Estimates for ideal, clean interfaces

compound	method	remark	ideal work of separation [J/m2]
P4/mmm TiAl(110) on P63/mmc AuSn(10-10)	estimated r2SCAN+rVV10	-	2.2
TaSe3(001) [P2_1/m] covered by TbZn(110) [Pm-3m]	estimated r2SCAN+rVV10	-	2.1
TiSb2(101) [I4/mcm] covered by TaAs2(10-1) [C2/m]	estimated r2SCAN+rVV10	-	1.6
SrPd5(10-10) [P6/mmm] covered by Nb(100) [Im-3m]	estimated r2SCAN+rVV10	-	5
F-43m ZnTe(111)B on F-43m CdSe(111)A	estimated r2SCAN+rVV10	-	1.5
P63mc InN(11-20) on Pnnm OsP2(101)	estimated r2SCAN+rVV10	-	2.9
TiS3(001) [P2_1/m] covered by SrAs(10-10) [P-62m]	estimated r2SCAN+rVV10	-	0.9
Fm-3m HfO2(110) on R-3m RbTbSe2(0001)	estimated r2SCAN+rVV10	-	0.3
R-3m Bi(01-12) on R-3m RbPrSe2(10-14)	estimated r2SCAN+rVV10	this method failed a lab check: work of separation	0.5
KLaTe2(0001) [R-3m] covered by In(110) [I4/mmm]	estimated r2SCAN+rVV10	this method failed a lab check: work of separation	0.4
KLaTe2(0001) [R-3m] covered by Zr2Ni(101) [I4/mcm]	estimated r2SCAN+rVV10	this method failed a lab check: work of separation	0.4
Pnma SrCaSi(100) on Pnma Mg2SiO4(100)	estimated r2SCAN+rVV10	-	1.4
BaTiO3(100) [P4mm] covered by SmSI(0001) [R-3m]	estimated r2SCAN+rVV10	-	0.4
Ag2BaSnSe4(010) [I222] covered by IrGe(101) [Pnma]	estimated r2SCAN+rVV10	this method failed a lab check: work of separation	1.3
P42/mnm Ti2N(111) on Pm-3m UO3(110)	estimated r2SCAN+rVV10	this method failed a lab check: work of separation	3.4
LaPt2(100) [Fd-3m] covered by WC(10-10) [P-6m2]	estimated r2SCAN+rVV10	-	3.3
SrCl2(110) [Fm-3m] covered by Nb3Ge(100) [Pm-3n]	estimated r2SCAN+rVV10	this method failed a lab check: work of separation	0.8
I4/mcm CuAl2(101) on I-42m Zr3GeO8(103)	estimated r2SCAN+rVV10	this method failed a lab check: work of separation	2.4
I4/mcm Co2B(101) on I4/mcm CoSn2(101)	estimated r2SCAN+rVV10	-	2.9
KBr(100) [Fm-3m] covered by GaSb(110) [F-43m]	estimated r2SCAN+rVV10	-	0.2
Sc2C(01-11) [P-3m1] covered by Ta2Ni(110) [I4/mcm]	estimated r2SCAN+rVV10	-	3.5
Al2O3(0001) [R-3c] covered by TbHg(111) [Pm-3m]	estimated r2SCAN+rVV10	this method failed a lab check: work of separation	2.1
AgInTe2(001) [I-42d] covered by Ca3SnO(100) [Pm-3m]	estimated r2SCAN+rVV10	-	1.5
MoSe2(0001) [P6_3/mmc] covered by Al(110) [Fm-3m]	estimated r2SCAN+rVV10	this method failed a lab check: work of separation	0.5